Machine-learning estimates, not calculations

[surrogate r²SCAN+rVV10] cubic Ni(100)/tetragonal VNi3(112) junction: interface separation energy = 5 J m-2
[surrogate r²SCAN+rVV10] cubic Pd13Te3(111)/tetragonal RuO2(100) junction: interface separation energy = 1.7 J m-2
[surrogate r²SCAN+rVV10] hexagonal Ti3Al(20-21)/cubic ThRh3(111) junction: interface separation energy = 4.5 J m-2
[surrogate r²SCAN+rVV10] hexagonal Ti2AlN(0001)/orthorhombic SrH2(001) junction (remark: this method failed a lab check: work of separation): interface separation energy = 1.7 J m-2
[surrogate r²SCAN+rVV10] cubic Li3NbO4(110)/cubic AgBr(110) junction: interface separation energy = 0.5 J m-2
[surrogate r²SCAN+rVV10] trigonal Ta2C(10-10)/hexagonal NiSb(0001) junction: interface separation energy = 4.7 J m-2
[surrogate r²SCAN+rVV10] P-31m Ta2N(10-10) on R-3c InBO3(10-11) (remark: this method failed a lab check: work of separation): interface separation energy = 2.8 J m-2
[surrogate r²SCAN+rVV10] Fm-3m ThSe(100) on P4/nmm LaOCl(001) (remark: this method failed a lab check: work of separation): interface separation energy = 0.9 J m-2
[surrogate r²SCAN+rVV10] K(110) on B-ended YB2(0001) (aluminium diboride structure) (remark: this method has passed no lab check, and failed one on pairs that react): work of interfacial separation per unit area = 1.9 J m-2
[surrogate r²SCAN+rVV10] cubic Fe(110)/trigonal Co2AlSi2(0001) junction: interface separation energy = 4 J m-2
[surrogate r²SCAN+rVV10] cubic Ta3Al2C(100)/hexagonal TiB2(10-12) junction: interface separation energy = 4.3 J m-2
[surrogate r²SCAN+rVV10] Pnnm PtGe2(010) on P6/mmm NbAu2(10-11): interface separation energy = 2.5 J m-2
[surrogate r²SCAN+rVV10] monoclinic Ni3Sn4(001)/cubic CsPbCl3(100) junction (remark: this method failed a lab check: work of separation): interface separation energy = 0.6 J m-2
[surrogate r²SCAN+rVV10] Cd(0001) on BiOCl(001) (matlockite structure) (remark: this method failed a lab check: a work of adhesion's change between two substrates): work of interfacial separation per unit area = 0.4 J m-2
[surrogate r²SCAN+rVV10] rhombohedral Bi(0001)/rhombohedral SnSb2Te4(0001) junction (remark: this method failed a lab check: work of separation): interface separation energy = 0.4 J m-2
[surrogate r²SCAN+rVV10] orthorhombic Ca3GeO(110)/tetragonal Bi2O2Se(112) junction: interface separation energy = 1.8 J m-2
[surrogate r²SCAN+rVV10] cubic Cs2SnCl6(110)/rhombohedral LaSb5O12(10-14) junction: interface separation energy = 0.3 J m-2
[surrogate r²SCAN+rVV10] cubic Co(100)/tetragonal CsAuCl3(112) junction (remark: this method failed a lab check: work of separation): interface separation energy = 1.7 J m-2
[surrogate r²SCAN+rVV10] F-43m YNiBi(100) on Fm-3m BaF2(110): interface separation energy = 0.7 J m-2
[surrogate r²SCAN+rVV10] cubic YAg(100)/orthorhombic SrNbO3(010) junction: interface separation energy = 2.2 J m-2
[surrogate r²SCAN+rVV10] P-6m2 TaN(10-10) on I-4 Ni3P(100): interface separation energy = 2.1 J m-2
[surrogate r²SCAN+rVV10] cubic CuS2(110)/orthorhombic TaB(010) junction: interface separation energy = 4.4 J m-2
[surrogate r²SCAN+rVV10] tetragonal V3B2(110)/rhombohedral NiS(11-20) junction: interface separation energy = 4.8 J m-2
[surrogate r²SCAN+rVV10] hexagonal AlB2(10-11)/cubic Ca(100) junction: interface separation energy = 1.9 J m-2
[surrogate r²SCAN+rVV10] cubic Ti2C(110)/tetragonal CuAlTe2(110) junction (remark: this method failed a lab check: work of separation): interface separation energy = 3.1 J m-2
[surrogate r²SCAN+rVV10] orthorhombic VB(010)/cubic CuI(110) junction (remark: this method failed a lab check: work of separation): interface separation energy = 2 J m-2
[surrogate r²SCAN+rVV10] orthorhombic W2C(101)/orthorhombic Nb5B6(010) junction: interface separation energy = 4.6 J m-2
[surrogate r²SCAN+rVV10] cubic RuS2(100)/cubic ZnSe(100) junction: interface separation energy = 1.1 J m-2
[surrogate r²SCAN+rVV10] cubic K2Te(110)/tetragonal Cu2CdSnS4(001) junction: interface separation energy = 0.6 J m-2
[surrogate r²SCAN+rVV10] cubic HoHg(111)/monoclinic SrBi2O4(100) junction (remark: this method failed a lab check: work of separation): interface separation energy = 1.6 J m-2
[surrogate r²SCAN+rVV10] Pb(001)/Ta2O5(110) (B-type pentoxide structure) interface (remark: this method failed a lab check: a work of adhesion's change between two substrates): work of interfacial separation per unit area = 0.6 J m-2
[surrogate r²SCAN+rVV10] P63/mmc Ti2AlC(0001) on Pm-3m FeRh(110): interface separation energy = 4.4 J m-2